# Properties predicted by machine learning for materials that may not exist

We ran ML-DFT (r2SCAN) on amorphous Ta41Sb39Mg11La9 oxide (remark: a learned potential made the glass) and found that its estimated gap with tail states is 3.4 eV.